Predictions of a model fitted to DFT for known or invented materials (not calculations):

When triclinic GdY3Al16Ga12O48 [No. 1] is calculated with ML-r²SCAN, the largest longitudinal piezoelectric modulus d is 2.2 pC/N. When Ca2W3O8 [P63mc] is calculated with ML-r²SCAN+U and HSE06, the largest longitudinal piezoelectric modulus d is 5.9 pC/N.